Estimated by a model fitted to DFT

Task: estimate the ML-r2SCAN+rVV10 result for Im-3m W(100) on P63/mmc Tb(0001).
Answer: work per unit area to separate the interface into two free surfaces 4.17 J/m2

Q: What does ML-r2SCAN+rVV10 give for Fd-3m PrPt2(111) on Fddd TiSi2(001)?
A: The work per unit area to separate the interface into two free surfaces is 3.23 J/m2.

Task: estimate the ML-r2SCAN+rVV10 result for a L12 VIr3(100)/monoclinic AlGa3N4(010) [wurtzite (11-20)] junction (remark: this method failed a lab check: work of separation).
Answer: work per unit area to separate the interface into two free surfaces 4.19 J/m2

Task: estimate the ML-r2SCAN+rVV10 result for a B20 PdGa(100)/cubic CoSi(100) junction.
Answer: work per unit area to separate the interface into two free surfaces 2.56 J/m2

Task: estimate the ML-r2SCAN+rVV10 result for a hexagonal Ti(10-11)/cubic TiRu(100) junction.
Answer: work per unit area to separate the interface into two free surfaces 5.76 J/m2

Task: estimate the ML-r2SCAN+rVV10 result for a cubic NaF(100)/tetragonal Ba4As2O(001) junction.
Answer: work per unit area to separate the interface into two free surfaces 0.38 J/m2

Q: What does ML-r2SCAN+rVV10 give for P42/mnm IrO2(110) on Fm-3m InTe(111)?
A: The work per unit area to separate the interface into two free surfaces is 2.09 J/m2.

Q: What does ML-r2SCAN+rVV10 give for a NaTl-type LiGa(110)/rhombohedral KSmS2(10-14) junction (remark: this method failed a lab check: work of separation)?
A: The work per unit area to separate the interface into two free surfaces is 0.64 J/m2.

Q: What does ML-r2SCAN+rVV10 give for P63/mmc Zr3Al3C5(0001) on P63mc ZnO(0001)A (remark: this method failed a lab check: work of separation)?
A: The work per unit area to separate the interface into two free surfaces is 4.67 J/m2.

Q: What does ML-r2SCAN+rVV10 give for a hexagonal LiO(0001)/trigonal SrZn2As2(10-11) junction?
A: The work per unit area to separate the interface into two free surfaces is 0.9 J/m2.

Task: estimate the ML-r2SCAN+rVV10 result for Zn(0001) bonded to 4H-type SiC(11−20) (remark: this method failed its lab check).
Answer: reversible work per unit area to separate the interface into two free surfaces 1.71 J/m2

Q: What does ML-r2SCAN+rVV10 give for a tetragonal SrGa4(101)/rhombohedral Zr3O(10-11) junction?
A: The work per unit area to separate the interface into two free surfaces is 2.95 J/m2.

Q: What does ML-r2SCAN+rVV10 give for an orthorhombic Si2CN4(100)/tetragonal Cu2ZnSiTe4(110) junction?
A: The work per unit area to separate the interface into two free surfaces is 0.81 J/m2.

Q: What does ML-r2SCAN+rVV10 give for a cubic InSb(110)/cubic Rb2Se(110) junction?
A: The work per unit area to separate the interface into two free surfaces is 0.46 J/m2.

Task: estimate the ML-r2SCAN+rVV10 result for Im-3 IrAs3(110) on P-62m NaO(10-10).
Answer: work per unit area to separate the interface into two free surfaces 1.35 J/m2

Task: estimate the ML-r2SCAN+rVV10 result for a tetragonal TaO2(110)/fcc Cu(110) junction.
Answer: work per unit area to separate the interface into two free surfaces 1.29 J/m2

Task: estimate the ML-r2SCAN+rVV10 result for a columbite MgNb2O6(100)/rhombohedral ZnSnF6(01-12) junction.
Answer: work per unit area to separate the interface into two free surfaces 0.66 J/m2

Q: What does ML-r2SCAN+rVV10 give for a monoclinic CoGe(001)/rock-salt HoS(100) junction?
A: The work per unit area to separate the interface into two free surfaces is 2.35 J/m2.

Q: What does ML-r2SCAN+rVV10 give for a hexagonal TiB2(10-12)/fcc Co(111) junction?
A: The work per unit area to separate the interface into two free surfaces is 4.32 J/m2.

Task: estimate the ML-r2SCAN+rVV10 result for a rock-salt TbAs(100)/hexagonal Cd(0001) junction.
Answer: work per unit area to separate the interface into two free surfaces 0.83 J/m2

Task: estimate the ML-r2SCAN+rVV10 result for a tetragonal ZrAl3(001)/stannite Ag2ZnSnS4(001) junction (remark: this method failed a lab check: work of separation).
Answer: work per unit area to separate the interface into two free surfaces 1.51 J/m2

Q: What does ML-r2SCAN+rVV10 give for a WC-type ZrTe(11-20)/C15 YRh2(100) junction?
A: The work per unit area to separate the interface into two free surfaces is 2.75 J/m2.

Q: What does ML-r2SCAN+rVV10 give for Fm-3m Ir(110) on P2/c MgWO4(010) (remark: this method failed a lab check: work of separation)?
A: The work per unit area to separate the interface into two free surfaces is 1.02 J/m2.

Q: What does ML-r2SCAN+rVV10 give for Ca(001) bonded to ZnTiO3(10−14) (remark: this method failed a lab check: a work of adhesion's change between two substrates)?
A: The reversible work per unit area to separate the interface into two free surfaces is 2.1 J/m2.

Q: What does ML-r2SCAN+rVV10 give for a tetragonal Zr3Ge(100)/cubic Ge(100) junction (remark: this method failed a lab check: work of separation)?
A: The work per unit area to separate the interface into two free surfaces is 3.14 J/m2.

Task: estimate the ML-r2SCAN+rVV10 result for Sr(111) on TaC(001) (rock salt structure) (remark: this method has passed no lab check, and failed one on pairs that react).
Answer: reversible work per unit area to separate the interface into two free surfaces 1.45 J/m2

Q: What does ML-r2SCAN+rVV10 give for an orthorhombic Ag3PS4(010)/trigonal Er2O2Se(0001) junction?
A: The work per unit area to separate the interface into two free surfaces is 0.62 J/m2.

Task: estimate the ML-r2SCAN+rVV10 result for a monoclinic Hf2Te(100)/cubic Ir(111) junction.
Answer: work per unit area to separate the interface into two free surfaces 3.56 J/m2

Q: What does ML-r2SCAN+rVV10 give for an orthorhombic CoB(210)/rhombohedral LiPb(10-11) junction?
A: The work per unit area to separate the interface into two free surfaces is 1.98 J/m2.

Task: estimate the ML-r2SCAN+rVV10 result for a fcc Ag(110)/cubic ZnS(110) junction (remark: this method failed a lab check: work of separation).
Answer: work per unit area to separate the interface into two free surfaces 0.82 J/m2

Task: estimate the ML-r2SCAN+rVV10 result for a marcasite-type CuSe2(101)/cubic Ge(100) junction (remark: this method failed a lab check: work of separation).
Answer: work per unit area to separate the interface into two free surfaces 1.22 J/m2

Q: What does ML-r2SCAN+rVV10 give for a cubic ScSe(100)/tetragonal Ta5Ge3(110) junction?
A: The work per unit area to separate the interface into two free surfaces is 1.91 J/m2.